Neural-network predictions for known or invented materials

[ML-r²SCAN] C3Si3Ta4W2 (#15): plasma frequency = 4.20 eV
[ML-r²SCAN] Ga2HfIn (#119): energy of formation = -0.32 eV per atom
[ML-r²SCAN] BiLiNiSe3 (#19): mean electron mass = 0.78 electron masses
[ML-r²SCAN+rVV10] Cs2CdAg (R3c): estimated band gap = 0.00 eV